Estimated by a model fitted to DFT

Formula & Method & Remark & Work of separation [J/m²] \\
\hline
hexagonal Tc(10$\bar{1}$0)/orthorhombic InBr(010) junction & estimated r²SCAN+rVV10 & this method failed a lab check: work of separation & 1.5 \\
L21 Co$_2$FeAl(110)/cubic BAs(110) junction & estimated r²SCAN+rVV10 & this method failed a lab check: work of separation & 2.5 \\
body-centered tetragonal In(110)/C15 MgCu$_2$(110) junction & estimated r²SCAN+rVV10 & - & 2.1 \\
hexagonal TaSi$_2$(10$\bar{1}$0)/face-centered cubic Ni(111) junction & estimated r²SCAN+rVV10 & - & 4.2 \\
rhombohedral Bi(01$\bar{1}$5)/rhombohedral HgIn(11$\bar{2}$0) junction & estimated r²SCAN+rVV10 & - & 0.8 \\
rhombohedral KPrO$_2$(10$\bar{1}$4)/cubic BaS(100) junction & estimated r²SCAN+rVV10 & - & 0.4 \\
cubic AuZn(100)/cubic CsBr(110) junction & estimated r²SCAN+rVV10 & this method failed a lab check: work of separation & 0.4 \\
hexagonal CdS(10$\bar{1}$0)/hexagonal GaN(10$\bar{1}$0) junction & estimated r²SCAN+rVV10 & - & 0.9 \\
1T-PtTe$_2$(0001)/tetragonal Ba$_2$HfS$_4$(001) junction & estimated r²SCAN+rVV10 & this method failed a lab check: work of separation & 0.4 \\
cubic TiRu(100)/orthorhombic AlGaN$_2$(110) [wurtzite (10-10)] junction & estimated r²SCAN+rVV10 & this method failed a lab check: work of separation & 2.9 \\
α-Al(111)/monoclinic Pt$_3$Si(110) junction & estimated r²SCAN+rVV10 & - & 3.7 \\
cubic Fe(111)/cubic Ir(111) junction & estimated r²SCAN+rVV10 & - & 4.6 \\
tetragonal InGaSb$_2$(100) [zincblende (110)]/rhombohedral KErTe$_2$(10$\bar{1}$4) junction & estimated r²SCAN+rVV10 & - & 0.5 \\
tetragonal PbTiO$_3$(100)/tetragonal InGaP$_2$(100) [zincblende (110)] junction & estimated r²SCAN+rVV10 & - & 0.8 \\
monoclinic TiS$_3$(001)/orthorhombic LaYO$_3$(100) junction & estimated r²SCAN+rVV10 & - & 0.6 \\
orthorhombic PtGe$_2$(110)/rock-salt PaN(100) junction & estimated r²SCAN+rVV10 & - & 2 \\